# Values estimated by a neural network for known or invented materials

[ML-r²SCAN+U] CaNi2O4 (space group P2/c), T/K = 300: lattice thermal conductivity (c) = 7.5 W/(m K)
[ML-r²SCAN+U] CrFeTeO6 (space group P-31c), T/K = 300: lattice thermal conductivity (c) = 13.0 W/(m K)